# Values estimated by a neural network for materials that may not exist

Crystal	Symmetry	Functional	Remark	Highest zone-center phonon frequency [cm⁻¹]
Ho2CaHfO6	Pmc21	ML-hybrid DFT (HSE06)	without LO-TO splitting	736